Neural-network predictions for known or invented materials (not simulated directly):

We ran ML-r²SCAN on NiPt2Sn4 in Cmce and found that its ΔE_f with SOC is -0.37 eV atom⁻¹.
We ran ML-r²SCAN on Ba3ZrGa2Se4S4 in P1 and found that its hole effective mass along [001] is 0.96 m₀.